Calculated results with some random noise added

At the approximate HSE06 level, interstitial La, q = +3 in cuprite Cu2O (remark: The lowest form's or the saddle's largest moves, in the smaller cell and then in HSE06, add up to over 0.8 Å, so HSE06's value is less sure) shows a migration energy (in all three dimensions) of 0.38 eV.

At the approximate HSE06 level, Be substituting for C and the V_C defect side by side in diamond (C) (remark: Be_C–v_C(-3) may not be converged) shows a complex binding energy, Be_C(-2) + v_C(-1) → Be_C–v_C(-3) of 0.84 eV.

At the approximate HSE06 level, an empty Al lattice site directly beside N at a site normally held by O in theta-Al2O3 (remark: N_O–v_Al(+4) may not be converged; N_O–v_Al can rearrange into a lower defect; the host may rearrange around v_Al(+1)) shows a binding energy (positive if they attract) (N_O(+3) + v_Al(+1) → N_O–v_Al(+4)) of 6.77 eV.

At the approximate HSE06 level, the Ga_Ge-N_O pair in rutile GeO2 shows a charge-conserving binding energy for Ga_Ge(-1) + N_O(0) → Ga_Ge–N_O(-1) of 0.03 eV.

At the approximate HSE06 level, the Be-on-Al substitution in the first coordination shell of the Be-on-Al substitution in wurtzite AlN (space group P63mc) shows a binding energy (positive if they attract) (between neutral defects) of -0.24 eV.

At the approximate HSE06 level, Be substituting for B with interstitial H as its nearest neighbour in hexagonal BN shows an energy gain upon Be_B(-1) + H_i(+1) → Be_B–H_i(0) of 1.57 eV.

At the approximate HSE06 level, a nearest-neighbor pair of a Cr interstitial and Zn at a Si site in c-Si shows a neutral-state association energy of 2.42 eV.

According to approximate DFT-HSE06, As substituting for Si paired with vanadium substituting for Si in 4H-SiC (space group P6₃mc) has a pairing energy (positive if bound) for (As_Si-vanadium_Si)× from As_Si• + vanadium_Si′ of 0.65 eV.

According to approximate HSE06, substitutional silicon on the lanthanum sublattice paired with a H_i interstitial in hexagonal La2O3 has an association energy for Si_La(-1) + H_i(-1) → Si_La–H_i(-2) of 0.41 eV.

According to approximate HSE06, the Mg_Si-O_i pair in β-Si3N4 (remark: Mg_Si–O_i(+1) can rearrange into a lower defect; Mg_Si–O_i can rearrange into a lower defect) has an energy released by the reaction Mg_Si(0) + O_i(+1) → Mg_Si–O_i(+1) of 1.96 eV.

According to approximate r2SCAN, the interstitial O atom in Ta (space group Im-3m) (bcc) has a migration enthalpy (in all three dimensions) of 0.67 eV.

At the approximate r2SCAN level, migration of interstitial chlorine in LiTaO3 (space group R3c) (rhombohedral, charge -1) (remark: In r2SCAN another form that isn't compact lies up to 0.3 eV below the one that the barrier counts from) shows a migration enthalpy (in all three dimensions) of 1.03 eV.

At the approximate HSE06 level, magnesium in place of one indium atom beside substitutional carbon on the oxygen sublattice in bixbyite In2O3 (remark: C_O–Mg_In(+3) has rearranged away from the named sites; at or just beyond a band edge in HSE06) shows a +3/0 charge-state transition energy above the VBM of 3.04 eV.

At the approximate HSE06 level, Fe substituting for Ga immediately neighbouring Ca occupying one Ga site in wurtzite GaN (space group P63mc) shows a charge-conserving binding energy for Ca_Ga(0) + Fe_Ga(0) → Ca_Ga–Fe_Ga(0) of 0.21 eV.

According to approximate HSE06, a boron atom occupying a silicon site next to a vacant germanium site in zinc-blende SiGe (space group F-43m) (an ordered alloy) (remark: B_Si–v_Ge(0) can rearrange into a lower defect; B_Si–v_Ge(-1) can rearrange into a lower defect) has a thermodynamic 0/-1 level above the valence band of 0.29 eV.

According to approximate HSE06, a lutetium atom occupying a hafnium site paired with a sulfur atom occupying an oxygen site in monoclinic HfO2 (remark: a level of Lu_Hf–S_O may be missing) has an energy released by the reaction Lu_Hf(-1) + S_O(+4) → Lu_Hf–S_O(+3) of 0.91 eV.